Machine-learning estimates, not calculations

Formula  Symmetry  System  Method  Result
C-type Sc2O3  -  F_i interstitial next to an extra, interstitial Fe atom  ML-predicted HSE06  binding energy at E_F = the conduction band's bottom 0.17 eV
monoclinic HfO2  -  C on the O sublattice directly beside a single W atom replacing Hf  ML-predicted HSE06  reaction energy gain for C_O(+4) + W_Hf(+2) → C_O–W_Hf(+6) -0.85 eV
beta-Ga2O3  C2/m  complex of arsenic substituting for gallium and a Zr_Ga substitution  ML-predicted HSE06  binding energy (positive if they attract) (As_Ga(0) + Zr_Ga(+1) → As_Ga–Zr_Ga(+1)) 0.21 eV
B4 ZnO  -  Sb on the Zn sublattice and Sb substituting for Zn side by side  ML-HSE06  Fermi-level-dependent binding energy at mid-gap -1.49 eV